These calculated values have been blurred a little, so none is exact.

For the migration barrier along [0 0 1] of migration of the Mg interstitial in silicon dioxide (P3221, α-quartz, 2+ charge state), approximate hybrid DFT (HSE06) yields 0.04 eV.
Checked the approximate hybrid DFT (HSE06) 2D migration barrier in the (0 0 1) plane for migration of the Fe interstitial in lanthanum(III) oxide (P-3m1, hexagonal, 3+ charge state, unpaired electrons: 5) (remark: The lowest form's or the saddle's largest moves, in the smaller cell and then in HSE06, add up to over 0.8 Å, so HSE06's value is less sure) and got about 0.28 eV.
Modelling migration of the Pd interstitial in aluminium oxide (R-3c, corundum, neutral charge state) with approximate DFT (r2SCAN), one finds that the 2D migration barrier in the (0 0 1) plane is about 1.99 eV.
If you need the Em (3D) for migration of the Ag interstitial in titania (I41/amd, anatase, 1+ charge state), approximate hybrid DFT (HSE06) gives about 0.73 eV.
With exchange and correlation described by approximate DFT (r2SCAN), the Em (3D) for migration of the W interstitial in calcium difluoride (Fm-3m, fluorite-type, 2+ charge state) (remark: 4 of the search's elastic bands or relaxations gave no result, which could hide a lower path; r2SCAN's barrier changed by -0.58 eV from the smaller supercell to the larger, so it may not be converged in the cell's size; The program warned of excitonic_instability at the lowest form or on the highest hop, so an electronic state may not be the lowest; At the highest saddle the closed shell isn't the lowest electronic state) is about 3.70 eV.
For migration of the Au interstitial in hafnium zirconate (Pc, ordered ferroelectric, 1- charge state) (remark: In r2SCAN a form with the displaced host atom further from the guest, or the host further rearranged, lies up to 0.1 eV below the lowest compact form), we find the approximate DFT (r2SCAN) migration barrier along [1 0 0] to be 0.85 eV.
[approximate hybrid DFT (HSE06)] The 2D migration barrier in the (0 0 1) plane for migration of the O interstitial in carborundum (P63mc, 4H, neutral charge state) is 2.58 eV.
For diffusion of the Si_Y-V_Y complex in yttrium(III) oxide (Ia-3, bixbyite, 2- charge state), the Em (3D) expected from approximate DFT (r2SCAN) is about 3.09 eV.
Question: For migration of the Fe interstitial in stannous oxide (P4/nmm, tetragonal, 1+ charge state, unpaired electrons: 3), what is the 2D migration barrier in the (0 0 1) plane in approximate hybrid DFT (HSE06)? Answer: 0.83 eV.
Next is diffusion of the Cl_S-V_S complex in molybdenum(IV) sulfide (P63/mmc, bulk 2H, 1+ charge state) (remark: In r2SCAN, at the highest saddle, a mostly empty level lies below the host's valence edge, so the defect may not quite hold this charge there), where approximate hybrid DFT (HSE06) puts the 2D migration barrier in the (0 0 1) plane at 3.24 eV.
